Estimates only: a machine-learned model predicted what each named method would give, and no value below is a calculation or measurement. Some random noise has been added.

Q: What is the ML-estimated r2SCAN meta-GGA bulk-to-interface transfer energy (dopant energy at the best interface site minus that in the semiconductor) for an extra silver atom between lattice sites at the interface that Ge(001) forms with Al0.8Y0.2O1.5 (remark: an idealized interface; a learned potential made the glass)? A: -1.6 eV.
The value we adopt for the ML-estimated r2SCAN meta-GGA segregation energy (dopant energy at the best interface site minus that inside the semiconductor) of an interface between ZrW2 (relaxed from COD 1540828) and Si(001) containing carbon at an interstitial site (remark: an idealized interface) is -2.8 eV.
Next is Pt3Si on SiGe(001) with a single hydrogen interstitial at the interface (remark: an idealized interface), where ML-estimated r2SCAN meta-GGA puts the segregation energy (best interface site versus semiconductor bulk, negative values favour pile-up) at -1.23 eV.
For silicon on a host lattice site in the interfacial region of Y3Si5/Ge(001) (remark: an idealized interface), the best-site segregation energy (interface minus semiconductor interior) at the ML-estimated r2SCAN meta-GGA level of theory is -0.2 eV.
The ML-estimated r2SCAN meta-GGA number for the interface segregation energy (lowest-energy interface site minus semiconductor bulk site) of an interface between Pt and Si(110) containing one chlorine atom in an interstitial position (remark: an idealized interface) is -5.08 eV.
The ML-estimated r2SCAN meta-GGA segregation energy for one zirconium atom in an interstitial position at an interface site in the PtSn2 (relaxed from COD 1539835)/Si(001) stack (remark: an idealized interface) is about -2.1 eV.
With exchange and correlation described by ML-estimated r2SCAN meta-GGA, the dopant segregation energy for the CuAl (relaxed from COD 9017528)/Si(111) interface with a single vanadium interstitial (remark: an idealized interface) is -2.6 eV.
Our ML-estimated r2SCAN meta-GGA estimate of the dopant segregation energy (best interface site relative to the semiconductor interior, negative if the interface is preferred) for phosphorus on the Si sublattice at an interface site in the Pt (fcc)/SiGe(001) stack (remark: an idealized interface) is about -1.22 eV.
The ML-estimated r2SCAN meta-GGA value of the segregation energy (dopant energy at the best interface site minus that inside the semiconductor) for PtGe2 (CaCl2 type) on Si(001) with a single gold interstitial at the interface (remark: an idealized interface) is -1.7 eV.
The interfacial segregation energy obtained with ML-estimated r2SCAN meta-GGA for the Pb (fcc)/SiGe(001) heterointerface hosting an extra chlorine atom between lattice sites (remark: an idealized interface) is about -4.0 eV.
Within the ML-estimated r2SCAN meta-GGA approximation, the segregation energy (energy change on moving the dopant from inside the semiconductor to its most stable interface site) for the nickel interstitial at an interface site in the Pt2Si (ThH2 type)/SiGe(110) stack (remark: an idealized interface) takes the value about -1.6 eV.
The ML-estimated r2SCAN meta-GGA prediction for the interface segregation energy of zinc substituting for Ge where Mo3Ge (A15) meets Ge(110) (remark: an idealized interface) is -1.37 eV.
Based on ML-estimated r2SCAN meta-GGA, the segregation energy (negative when the best interface site is more stable than a site inside the semiconductor) for RuO2 on Si(001) with the nitrogen interstitial at the interface (remark: an idealized interface) is estimated at -3.5 eV.
Estimated best-site segregation energy (interface minus semiconductor interior) for magnesium on the Ge sublattice at the junction of Nb5Si3 (relaxed from COD 1528784) and Ge(001) (remark: an idealized interface) (ML-estimated r2SCAN meta-GGA): -2.4 eV.
The ML-estimated r2SCAN meta-GGA data give the segregation energy for oxygen at an interstitial site at the buried interface of Lu2O3-covered Ge(001) (remark: an idealized interface; a learned potential made the glass) as about -1.0 eV.
If you need the segregation energy per atom (most stable interface position minus a position inside the semiconductor) for a single iron interstitial sitting between the Y0.6B0.4O1.5 film and the Si(001) surface (remark: an idealized interface; a learned potential made the glass), ML-estimated r2SCAN meta-GGA gives 0.6 eV.
